Surrogate-model predictions

| formula | functional | remark | result |
|---|---|---|---|
| ZnSe(110)/BiOBr(001) | ML-predicted r²SCAN+rVV10 | - | ideal work of separation (W_sep) 0.23 J/m2 |
| Pt(001)/Sc-terminated ScB2(0001) interface | ML-predicted r²SCAN+rVV10 | this method has passed no lab check, and failed one on pairs that react | separation work 6.11 J/m2 |
| Pd7Se4(010)/NbAu2(10-10) | ML-predicted r²SCAN+rVV10 | - | ideal work of separation (W_sep) 4.07 J/m2 |
| Ti6O(0001)/Sb2Te(0001) | ML-predicted r²SCAN+rVV10 | - | ideal work of separation (W_sep) 2.04 J/m2 |
| P4/mmm FePt(100) on Pmmn Ag3Sn(100) | ML-predicted r²SCAN+rVV10 | - | ideal work of separation (W_sep) 2.67 J/m2 |
| TiAl(110)/Ir2P(111) | ML-predicted r²SCAN+rVV10 | - | ideal work of separation (W_sep) 4.17 J/m2 |
| TiAl(101)/layered boron nitride-type BN(0001) interface | ML-predicted r²SCAN+rVV10 | this method failed its lab check | separation work 0.29 J/m2 |
| Pt(111)/W5Si3(100) | ML-predicted r²SCAN+rVV10 | - | ideal work of separation (W_sep) 4.29 J/m2 |